Machine-learning estimates, not calculations

CuSe$_2$ (010) on Pd (111) / estimated r²SCAN+rVV10 / interfacial work of separation 1.98 J/m²
MnAl (001) on HfGe$_2$ (010) / estimated r²SCAN+rVV10 / interfacial work of separation 3.32 J/m²
Li$_3$P (10-10) on cubic C (111) / estimated r²SCAN+rVV10 / interfacial work of separation 1.81 J/m²
Al (100) on YIr$_2$ (100) / estimated r²SCAN+rVV10 / interfacial work of separation 4.06 J/m²
P4/mmm PdHg(101) on Pm-3m PrB6(111) / estimated r²SCAN+rVV10 / interfacial work of separation 1.82 J/m²
Cmcm CaTi2O4(010) on I41/amd LuVO4(110) / estimated r²SCAN+rVV10 (remark: this method failed a lab check: work of separation) / interfacial work of separation 1.74 J/m²
Pt (111) on Ar (110) / estimated r²SCAN+rVV10 (remark: this method failed a lab check: work of separation) / interfacial work of separation 0.23 J/m²
BAs (100) on RuSb$_2$ (101) / estimated r²SCAN+rVV10 / interfacial work of separation 1.74 J/m²
Zr$_3$AlN (001) on VTc (110) / estimated r²SCAN+rVV10 / interfacial work of separation 4.07 J/m²
P-3m1 CaZn2P2(0001) on I-42d SiO2(110) / estimated r²SCAN+rVV10 / interfacial work of separation 1.11 J/m²
ZrTe$_2$ (0001) on Pt$_2$Ge$_3$ (201) / estimated r²SCAN+rVV10 / interfacial work of separation 0.61 J/m²
P-3m1 La2O3(0001) on R-3m BaSiF6(11-20) / estimated r²SCAN+rVV10 / interfacial work of separation 0.86 J/m²
Fm-3m TbAs(100) on I-42m Ag2ZnSnS4(001) / estimated r²SCAN+rVV10 (remark: this method failed a lab check: work of separation) / interfacial work of separation 0.8 J/m²
K$_2$Pt (110) on HfSe$_3$ (001) / estimated r²SCAN+rVV10 / interfacial work of separation 0.83 J/m²
ZnSe (110) on ZnSiAs$_2$ (101) / estimated r²SCAN+rVV10 / interfacial work of separation 0.61 J/m²
LaB$_6$ (111) on V$_2$AlC (0001) / estimated r²SCAN+rVV10 / interfacial work of separation 4.09 J/m²
CaCd$_2$As$_2$ (0001) on K$_3$P (0001) / estimated r²SCAN+rVV10 / interfacial work of separation 0.77 J/m²
CaS (100) on RbSmS$_2$ (10-11) / estimated r²SCAN+rVV10 / interfacial work of separation 0.34 J/m²
Mo$_5$Ge$_3$ (100) on NbGa$_3$ (101) / estimated r²SCAN+rVV10 / interfacial work of separation 2.44 J/m²
film of TiAl (101) on WO$_2$ (111) / estimated r²SCAN+rVV10 (remark: this method has passed no lab check, and failed one on pairs that react) / interfacial work of separation 3 J/m²
Ta$_2$Ni (211) on WB (112) / estimated r²SCAN+rVV10 / interfacial work of separation 5.68 J/m²
Co$_2$B (101) on tetragonal MoO$_2$ (100) / estimated r²SCAN+rVV10 / interfacial work of separation 1.82 J/m²
hexagonal Co (10-10) on Bi$_2$Se$_3$ (0001) / estimated r²SCAN+rVV10 (remark: this method failed a lab check: work of separation) / interfacial work of separation 1.45 J/m²
LiRhO$_2$ (0001) on CaNb$_2$O$_6$ (010) / estimated r²SCAN+rVV10 / interfacial work of separation 0.94 J/m²